These calculated values have been blurred a little, so none is exact.

The approximate r2SCAN (VASP, relaxed, spin orbit: False) functional places the Φ_Bn shift for an amorphous Ti₀.₅₀Si₀.₅₀ contact on Si (sample 4) with Sb in place of the Si atom at site 2 in the film (adjacent to 5 Ti and 2 Si) at about 0.0 eV.
In this work, the interfacial cleavage energy for the MnP-type PtSi(210)/Na(110) interface at the approximate r2SCAN+rVV10 level is about 1.4 J/m2.
The grain boundary segregation energy per defect that approximate LDA (VASP, on a learned potential's structure, mesh ang: 40) assigns to a Σ11(113) coincidence-site-lattice boundary in copper hosting carbon in interstitial cavity 1 (cell size ×2) is -0.7 eV.
The approximate HSE06 metastable (0/−1) thermodynamic transition level below the conduction band edge for the N-N pair (N_O–N_O) in anatase titanium dioxide (remark: a level of N_O–N_O may be missing) is about 0.2 eV.
When the N-Zr pair (N_O–Zr_La) in hexagonal lanthanum oxide is treated with approximate r2SCAN, the metastable (+4/+3) thermodynamic transition level above the valence band edge is about 1.1 eV.
Within the approximate r2SCAN approximation, the grain boundary segregation energy per defect for a Ru (101̄4) GB with O segregated to interstice 1, C to the expanded substitutional site and S to the compressed substitutional site takes the value about -1.32 eV.
[approximate HSE06] The segregation energy from bulk Si for Sb in place of Ge or Si at the interface of Si0.5Ge0.5 on Si(001) (1.69×10¹⁴ per cm²) (remark: the alloy is an ordered stand-in) is 0.1 eV.
Property: grain boundary segregation energy per defect; system: the Mo Σ27(552) GB (model 2) with C_i at site 2 and C_Mo at the loose site; approximate r2SCAN value: -0.7 eV.
In approximate r2SCAN, the E_m (3D) associated with migration of the In_Ti–Vac_Ti pair in rocksalt titanium nitride (No. 225) is about 4.1 eV.
For the p-type Schottky barrier for YPb2 on Si(110) (remark: this method failed its lab check), the approximate r2SCAN with HSE06 band edges value is about 0.4 eV.
Question: For N on O's site next to Y on Hf's site in HfO2 (Pca21), what is the metastable (+3/+2) thermodynamic transition level above the valence band edge in approximate r2SCAN? Answer: 0.6 eV.
The (0/−1) thermodynamic transition level above the valence band edge obtained with approximate HSE06 for the C-vacancy pair (C_O–Vac_O) in monoclinic hafnium oxide (No. 14) is about 4.61 eV.
